Predictions of a model fitted to DFT for materials that may not exist (not simulated directly)

ML-r2SCAN with HSE06 band edges gives O on Se's site in Zn3SeS2 [Cc] (in the growth that favours it most) (remark: further charges may be stable) a formation energy with the Fermi level at midgap of 0.93 eV.
ML-HSE06+SOC predicts that the InxGa1−xN (x = 0.3125)/In0.0625Al0.0625Ga0.875N interface on In0.125Al0.875N(10−10) (remark: this method failed a lab check) has a hole barrier from In0.3125Ga0.6875N into In0.0625Al0.0625Ga0.875N of 0.33 eV.
ML-r²SCAN predicts that Fe9 Ge2 Si1 [Cmmm] has an estimated energy gap of 0.00 eV.
ML-r²SCAN predicts that amorphous 15.6Al2O3·31.2HfO2·28.9TiO2·24.3TeO2 (remark: a learned potential made the glass) has an ε(0) of 16.8.
ML-r²SCAN gives amorphous Ge14Sb17P61S8 (remark: a learned potential made the glass) an ε(0) of 18.4.
ML-r²SCAN predicts that Bi1 Ga1 O6 Te1 (10-13) [P312] (from the bulk band edges) has a valence band maximum below the vacuum level of 6.67 eV.
ML-r²SCAN predicts that a-Al2O3 with a LaW metal gate (remark: a learned potential made the glass) has a work of separation W_sep without relaxation of 2.64 J/m^2.
ML-r2SCAN with HSE06 band edges gives the point defect Mg_In in Ba2 F1 In1 O3 [P4/nmm] (in the growth limit that most favours this defect) (remark: further charges may be stable) a formation energy with the Fermi level at midgap of -0.41 eV.